Calculated results with some random noise added

Calculations on the S_N–V_N complex with charge +2 in BN (F-43m) (zinc-blende) with approximate HSE06 yield a migration barrier (in all three dimensions) of 7.4 eV.